amorphous SiO2 covered by Cu3Ir by ML-DFT-r2SCAN (remark: a learned potential made the glass; this method failed a lab check) -> effective workfunction Φ_eff 4.13 eV
amorphous HfO2 covered by Ir3Mo by ML-DFT-r2SCAN (remark: a learned potential made the glass; this method failed a lab check) -> effective workfunction Φ_eff 4.52 eV
amorphous Al2O3 covered by crystalline Hf3WN4 by ML-DFT-r2SCAN (remark: a learned potential made the glass; this method failed a lab check) -> effective workfunction Φ_eff 4.87 eV
In3Ru on amorphous HfO2 by ML-DFT-r2SCAN (remark: a learned potential made the glass; this method failed a lab check) -> effective workfunction Φ_eff 3.92 eV
amorphous HfO2 covered by crystalline Hf3Mo by ML-DFT-r2SCAN (remark: a learned potential made the glass; this method failed a lab check) -> effective workfunction Φ_eff 3.55 eV
W3Pb on amorphous HfSiO4 by ML-DFT-r2SCAN (remark: a learned potential made the glass; this method failed a lab check) -> effective workfunction Φ_eff 4.47 eV
amorphous HfO2 covered by crystalline IrGaN2 by ML-DFT-r2SCAN (remark: a learned potential made the glass; this method failed a lab check) -> effective workfunction Φ_eff 4.40 eV
amorphous Al2O3 covered by Pt3Mg, interfacial oxygen 7 nm⁻² by ML-DFT-r2SCAN (remark: a learned potential made the glass; this method failed a lab check) -> effective workfunction Φ_eff 5.64 eV
amorphous ZrO2 covered by crystalline HfSc, interfacial oxygen 7 nm⁻² by ML-DFT-r2SCAN (remark: a learned potential made the glass; this method failed a lab check) -> effective workfunction Φ_eff 3.44 eV
amorphous ZrO2 covered by HfRu, interfacial oxygen 4.5 nm⁻² by ML-DFT-r2SCAN (remark: a learned potential made the glass; this method failed a lab check) -> effective workfunction Φ_eff 3.82 eV
Ga3Zr on amorphous ZrO2 by ML-DFT-r2SCAN (remark: a learned potential made the glass; this method failed a lab check) -> effective workfunction Φ_eff 3.91 eV
amorphous ZrO2 covered by HfIn by ML-DFT-r2SCAN (remark: a learned potential made the glass; this method failed a lab check) -> effective workfunction Φ_eff 3.78 eV
crystalline YZrC2 on amorphous Al2O3 with 7 O/nm² between them by ML-DFT-r2SCAN (remark: a learned potential made the glass; this method failed a lab check) -> effective workfunction Φ_eff 4.18 eV
BaCu on amorphous Al2O3 with 2 O/nm² between them by ML-DFT-r2SCAN (remark: a learned potential made the glass; this method failed a lab check) -> effective workfunction Φ_eff 3.20 eV
amorphous HfO2 covered by largely disordered LuPt by ML-DFT-r2SCAN (remark: a learned potential made the glass; this method failed a lab check) -> effective workfunction Φ_eff 3.52 eV
crystalline Pt3NbTc4 on amorphous HfO2 by ML-DFT-r2SCAN (remark: a learned potential made the glass; this method failed a lab check) -> effective workfunction Φ_eff 4.41 eV
amorphous HfO2 covered by Pd3Cu by ML-DFT-r2SCAN (remark: a learned potential made the glass; this method failed a lab check) -> effective workfunction Φ_eff 4.79 eV
amorphous Al2O3 covered by Zr3Sn, interfacial oxygen 4.5 nm⁻² by ML-DFT-r2SCAN (remark: a learned potential made the glass; this method failed a lab check) -> effective workfunction Φ_eff 3.80 eV
amorphous HfO2 covered by crystalline Ru3Ti by ML-DFT-r2SCAN (remark: a learned potential made the glass; this method failed a lab check) -> effective workfunction Φ_eff 4.26 eV
amorphous Al2O3 covered by crystalline Pd3Ta, interfacial oxygen 4.5 nm⁻² by ML-DFT-r2SCAN (remark: a learned potential made the glass; this method failed a lab check) -> effective workfunction Φ_eff 5.12 eV
largely disordered PbZn on amorphous ZrO2 by ML-DFT-r2SCAN (remark: a learned potential made the glass; this method failed a lab check) -> effective workfunction Φ_eff 3.98 eV
Re3Ru on amorphous ZrO2 with 7 O/nm² between them by ML-DFT-r2SCAN (remark: a learned potential made the glass; this method failed a lab check) -> effective workfunction Φ_eff 4.93 eV
amorphous Al2O3 covered by largely disordered Mo3Ca, interfacial oxygen 4.5 nm⁻² by ML-DFT-r2SCAN (remark: a learned potential made the glass; this method failed a lab check) -> effective workfunction Φ_eff 3.37 eV
amorphous HfSiO4 covered by crystalline Nb3PtN4, interfacial oxygen 7 nm⁻² by ML-DFT-r2SCAN (remark: a learned potential made the glass; this method failed a lab check) -> effective workfunction Φ_eff 5.85 eV
amorphous HfO2 covered by GaW by ML-DFT-r2SCAN (remark: a learned potential made the glass; this method failed a lab check) -> effective workfunction Φ_eff 3.94 eV
amorphous Al2O3 covered by NiNb by ML-DFT-r2SCAN (remark: a learned potential made the glass; this method failed a lab check) -> effective workfunction Φ_eff 4.01 eV
amorphous Al2O3 covered by largely disordered Zr3Pt by ML-DFT-r2SCAN (remark: a learned potential made the glass; this method failed a lab check) -> effective workfunction Φ_eff 3.66 eV
Lu3V on amorphous SiO2 by ML-DFT-r2SCAN (remark: a learned potential made the glass; this method failed a lab check) -> effective workfunction Φ_eff 3.28 eV
crystalline Zr3HfN4 on amorphous Al2O3 by ML-DFT-r2SCAN (remark: a learned potential made the glass; this method failed a lab check) -> effective workfunction Φ_eff 4.02 eV
amorphous HfO2 covered by Re3Ir by ML-DFT-r2SCAN (remark: a learned potential made the glass; this method failed a lab check) -> effective workfunction Φ_eff 4.26 eV
amorphous HfO2 covered by Re3Mn, interfacial oxygen 4.5 nm⁻² by ML-DFT-r2SCAN (remark: a learned potential made the glass; this method failed a lab check) -> effective workfunction Φ_eff 4.47 eV
amorphous Al2O3 covered by largely disordered PtMn by ML-DFT-r2SCAN (remark: a learned potential made the glass; this method failed a lab check) -> effective workfunction Φ_eff 4.82 eV